Estimates, from a fitted model

Columns: ML-estimated band-gap energy [eV]; ML-estimated elastic modulus E [GPa]; ML-estimated compression modulus [GPa]
AuGaHg₂O₄ [I4̄, No. 82] = 1.59, 54, 93
HoKOSe = 3.65, 83, 59
WSe1.5S0.5 = 1.76, 94, 54
Ba₃GeMg₃S₁₇Y₆ = 2.71, 81, 61
Ba0.4Hg0.6S = 1.92, 47.9, 40.2
Rb₀.₉Cs₀.₁Br = 6.87, 16.5, 14.1
As₀.₄₅GaP₀.₅₅ [F4̄3m, No. 216] = 2.02, 126, 81
HgSe₄Yb₂ = 1.38, 49.6, 61
Er₃LaS₆ = 2.31, 89, 78
As₂BiEuS₈ = 1.41, 37.5, 29.9
Ga₃Rb₃Se₂₀Si₇ = 2.73, 34.5, 24.3
LiMgV₀.₃₃P₀.₆₇O₄ = 3.62, 144, 93
In₅Sb₃SiTe = 0.47, 53, 47.4
Zr₁.₈₆NiS₃.₈Se₀.₂ = 0.63, 101, 84
ZnMg3(OBr2)2 = 5.26, 43.5, 30.5
As₀.₉₅Pt₀.₀₅ = 0.64, 91, 65
AgHoS₄Si = 2.97, 63, 56
PtNF = 1.58, 88, 68
Ag₂CoO₈S₂ = 3.75, 54, 57
Li2Mo0.01Cr0.99S2O8 = 3.30, 71, 46.1
As₇K = 1.12, 29.6, 18.9
Na₂.₃Ag₀.₇PS₄ = 3.02, 34.9, 33.0
GeO₈V₄ = 0.92, 203, 192
Sn₀.₀₂TePb₀.₉₈ = 0.27, 60, 41.2
YbNdSe₂.₄O₀.₆ = 1.51, 82, 73
As₄Ga₂SnZn = 0.95, 97, 67
RbBi1.89Sc0.11Br7 = 2.59, 15.3, 13.2
CdCsLuSe₃ = 2.53, 37.5, 24.9
Na₂PdSe₈ = 1.46, 24.0, 20.7
LaCu₀.₈Ni₀.₂TeO = 1.66, 79, 68
Al₅As₄P = 2.14, 109, 77
NaCoS2 = 1.03, 91, 65